{"compound": "Bi3Tc on amorphous Al2O3", "method": "ML-r2SCAN meta-GGA", "remark": "a learned potential made the glass", "unrelaxed Wad [J m⁻²]": 0.17}